{"formula": "Am4O3N", "sg": "R-3m", "case": "(01-18) surface", "xc": "an ML model of the study of adsorption in HSE06+D4 (starting from r2SCAN's structures)", "CO adsorption energy (HSE06+D4) [eV]": -1.32}
{"formula": "TiBaO₃", "sg": "P4/nnc, no. 126", "case": "missing O atom", "xc": "ML-HSE06", "remark": "further charges may be stable", "trap level Et − Ev (+1/0) [eV]": 3.33}
{"formula": "a-TiGeO₄/GaN gate stack", "xc": "ML-r2SCAN with hybrid band edges", "remark": "a learned potential made the glass; this method failed a lab check", "conduction band lineup (insulator measured from the semiconductor) [eV]": 1.26}
{"formula": "Be₂SrNa₂H₈", "sg": "R3̄m, no. 166", "xc": "ML-r2SCAN", "electron effective mass m* [m₀]": 0.70}
{"formula": "Ga₆MnHf₂", "sg": "C2/m, no. 12", "xc": "ML-r2SCAN", "intraband plasma frequency [eV]": 3.09}
{"formula": "1L-SnO/AuIn₂(111)", "xc": "ML-r2SCAN+rVV10", "unrelaxed interfacial cleavage energy [J/m2]": 0.44}
{"formula": "CuTe3P6H10Se9Cl", "sg": "P-1", "xc": "ML-r2SCAN+rVV10", "electron effective mass m* [m₀]": 1.30}
{"formula": "BaₓPb₁₋ₓSnO₃ (x = 0.5)/KNbO₃ heterojunction grown on KNb₀.₇₅Sb₀.₂₅O₃(001)", "xc": "an ML model of a dielectric-dependent hybrid with spin–orbit coupling", "remark": "this method failed a lab check", "conduction band lineup (second layer measured from the first layer) [eV]": -0.39}